Neural-network predictions for known or invented materials

A Nb substitutional on Mn in Mn$_2$CuLuO$_4$ (P$\bar{3}$m1, no. 164) was studied in ML-HSE06 (remark: further charges may be stable), where its (+/0) level relative to the valence band maximum equals 1.88 eV.
Within ML-r2SCAN+rVV10 with HSE06 band edges, a Hf substitutional on Mg in Cd$_2$Mg$_2$Te$_3$Se (C2, no. 5) (remark: further charges may be stable) is found to have a (+/0) level relative to the valence band maximum of 1.91 eV.
Within ML-HSE06, Mg on S's site in Ag2SeS3 (Cc) (remark: further charges may be stable) is found to have a (+/0) level relative to the valence band maximum of 0.90 eV.
A F substitutional on O in Sc$_2$CaSrO$_5$ (P2$_1$2$_1$2$_1$, no. 19) was studied in ML-HSE06 (remark: further charges may be stable), where its (+/0) level relative to the valence band maximum equals 4.91 eV.
Within ML-r2SCAN with HSE06 band edges, a Sb substitutional on Ge in Ge$_3$Si$_{13}$ (P1, no. 1) (remark: further charges may be stable) is found to have a (+/0) level relative to the valence band maximum of 1.05 eV.
Within ML-DD-RSH-CAM, an O substitutional on N in WN$_2$ (Fd$\bar{3}$m, no. 227) (remark: further charges may be stable) is found to have a (+/0) level relative to the valence band maximum of 1.82 eV.
Within ML-DD-RSH-CAM, an Al substitutional on Mg in MgCu$_2$SiSe$_4$ (Pmn2$_1$, no. 31) (remark: further charges may be stable) is found to have a (+/0) level relative to the valence band maximum of 2.46 eV.
Within ML-DD-RSH-CAM, a Pd substitutional on Mg in wurtzite-stannite MgCu$_2$SiS$_4$ (remark: further charges may be stable) is found to have a (+/0) level relative to the valence band maximum of 0.82 eV.